Q: What does ML-r2SCAN with HSE06's shift give for amorphous As5Ge7S82Se6 (remark: a learned potential made the glass; this method failed a lab check)?
A: The predicted E_g (Tauc) is 2.30 eV.

Q: What does ML-r2SCAN+rVV10 give for ZrRu(100) [Pm-3m] on an InGaP2(100) [P-4m2] [zincblende (110)] substrate (remark: this method failed a lab check)?
A: The work of separation is 3.24 J/m2.